According to ML-r²SCAN, ZnNb4V (P-1) has a cohesive energy of 5.31 eV/atom. According to ML-r²SCAN, Zr3VB7 (Cmcm) has a resistivity times mean free path along worst axis of 32.4 ×10⁻¹⁶ Ω m². At the ML-r²SCAN level, La2Sr2Pd3 (C2/m) shows a resistivity times mean free path along worst axis of 38.6 ×10⁻¹⁶ Ω m². At the ML-r²SCAN level, K3Sc3TiS8 (R-3m) shows an electron density of states mass of 2.8 m_e. According to ML-r2SCAN+U shifted to the HSE06 gap, adelite (CaMg(AsO4)(OH)) has a birefringence at long wavelengths of 0.0230. At the ML-r2SCAN+rVV10 shifted to the HSE06 gap level, RbLiAg2Cl4 (P-3) shows an estimated onset above band gap of 0.429 eV. At the ML-r2SCAN + spin-orbit coupling level, B12H21CuN2Si (P-1) shows a conduction spin splitting coefficient α of 0.0000 eV Å. At the ML-HSE06 + spin-orbit coupling level, the InxAl1−xP (x = 0.1875)/AlAs interface, coherently strained to (001)-oriented InP shows an estimated second layer's gap of 1.66 eV. At the ML-r2SCAN+rVV10 level, LaYCu2Bi4 (P4mm) shows an interband ε2 (0.5 eV) of 37.2. At the ML-HSE06 level, K3Gd2W3S12O6 (P213) shows a lead of parallel spins over the best other order of 2 meV per magnetic atom. According to ML-r2SCAN+rVV10, La6PrS8 (Fm-3m) has a mean interband ε2 from 800 to 2500 nm of 4.1. At the ML-r2SCAN with HSE06's shift level, a-Ti0.48Al0.42Sr0.1O1.69 (remark: a learned potential made the glass; this method failed a lab check) shows a refractive index at 633 nm of 2.029. According to ML-r2SCAN+rVV10, KAsCuBr6 (C2) has a hole density of states mass of 7.6 m_e. At the ML-r²SCAN level, Pt2Sb5 (R-3m) shows a rms Fermi velocity of 6.28 ×10⁵ m/s. According to ML-r²SCAN, V8InSb2 (C2/m) has a states at the Fermi level of 0.538 per eV per atom. At the ML-HSE06 level, C8H10MnCl2N4 (Pc) shows an estimated least direct gap of 3.95 eV.